Values estimated by a neural network for known or invented materials.

We ran ML-r²SCAN+rVV10 on tetragonal AuLiGa2Ge2Se8 (#81) and found that its shear modulus G is 18.3 GPa.